Estimates, from a fitted model

Columns: ML-estimated energy gap [eV]; ML-estimated melting point [K]; ML-estimated thermal conductivity [W/mK]
Tl2Na4S3: 2.3, 903, 1.18
Ba3MgTa1.5Nb0.5O9: 4.0, 2245, 2.78
Hg3PS4Cl: 2.6, 797, 0.482
NaTa2PS10: 2.0, 984, 1.38
K3V2TaSe11: 1.1, 873, 0.71
MgGeSe4Ag2: 1.9, 1070, 0.51
ZnGaInSe4: 2.2, 1316, 2.51
Ba0.5Cd0.5Se: 2.3, 1383, 0.95
Al4Zn4GeSe12: 2.7, 1339, 2.17
TlAgTe1.8Se0.2: 0.29, 725, 2.88
Sn0.98In0.02Se2: 1.1, 921, 4.73
Y(CuS)3: 1.7, 1396, 1.33
Y2Al4Te10S11: 1.4, 1006, 3.21
Na6Sc3Al3Bi2Se15: 1.6, 1194, 0.70
LiAs3H2O8.6Se0.4: 4.0, 769, 2.07
SnSb0.9Ge0.1Te3 (R-3): 0.37, 783, 0.500
Cs0.1K0.9InTe2O6: 4.0, 1156, 1.38
Mn0.03TePb0.97: 0.34, 1175, 1.90
ZnSe0.9Te0.1 (F-43m): 2.5, 1687, 6.5
Sr2MgRe0.94P0.06O6 (I4/m): 1.2, 1989, 3.43
LiSb0.94Bi0.06Te2: 0.18, 905, 0.79
Zn0.2Cd3.8Co0.005GeS6: 2.6, 1298, 1.64
K0.9Cs0.1ClO3: 7.9, 536, 1.18
Hf5Ag2Bi2As4S20: 1.5, 1145, 0.75
Ce2Te2.9S0.1: 1.1, 1761, 0.82
GeO0.15Te0.85 (R3m): 0.68, 804, 1.00
Na0.4Ag1.6BiO3: 1.5, 1037, 0.90
Er0.92Au0.08Br3: 3.4, 1007, 0.86
B2Mo(BaO2)6: 3.2, 1645, 1.31
Te3As0.23P1.77: 1.0, 633, 1.06
Cs1.96Rb0.04HgSe2: 2.9, 873, 0.457
Na2B2S7: 3.2, 655, 1.95